Surrogate-model predictions

CuAu-I ordered InGaAs2 (P-4m2), Mo_Ga substitution beside C on the Ga site, an ordered alloy
functional: surrogate HSE06
remark: shallow levels aren't counted
thermodynamic +2/+1 level above the valence band: 0.26 eV

α-Al2O3, Sr on Al's site next to interstitial F
functional: ML-predicted HSE06
remark: shallow levels aren't counted
+2/+1 level, VBM-referenced: 0.36 eV

β-Si3N4, Ga on Si's site next to Ti on Si's site
functional: ML-estimated HSE06
remark: shallow levels aren't counted
ε(-1/-2) referenced to the valence band edge: 4.27 eV

zinc-blende AlAs (F-43m), S_As substitution paired with Ti in place of one Al atom
functional: ML-predicted HSE06
remark: shallow levels aren't counted
transition level above valence band (+1/0): 1.35 eV

silicon, Pd_Si-Cl_i complex
functional: ML-HSE06
remark: shallow levels aren't counted
+1/0 charge-state transition energy above the VBM: 0.58 eV

HfSiO4 (I41/amd), P occupying one Hf site in the first coordination shell of Cd occupying one Si site
functional: ML-predicted HSE06
remark: shallow levels aren't counted
0/-1 thermodynamic level (from VBM): 1.52 eV

monoclinic HfO2, Re on the Hf sublattice and a single Ni atom replacing Hf side by side
functional: ML-predicted HSE06
remark: shallow levels aren't counted
ε(+1/0) above the valence band maximum: 2.39 eV

zircon, ZrSiO4, Ca_Si-P_Si pair
functional: surrogate HSE06
remark: shallow levels aren't counted
position of the +1/0 level above the VBM: 1.57 eV

wurtzite AlN (P63mc), C_Al-Zn_Al complex
functional: estimated HSE06
remark: shallow levels aren't counted
ε(+1/0) referenced to the valence band edge: 0.97 eV

bulk hexagonal BN, substitutional Se on the N site adjacent to the Y-on-B substitution
functional: ML-HSE06
remark: shallow levels aren't counted
transition level above valence band (+1/0): 3.81 eV

diamond, complex of a single C interstitial and one Mn atom in an interstitial position at nearest-neighbour separation
functional: surrogate HSE06
remark: shallow levels aren't counted
+1/0 charge-state transition energy above the VBM: 3.15 eV

2H-MoS2 (P63/mmc), nearest-neighbor pair of interstitial sulfur and yttrium on the molybdenum site
functional: ML-HSE06
remark: shallow levels aren't counted
location of ε(+1/0) above the valence band edge: 0.22 eV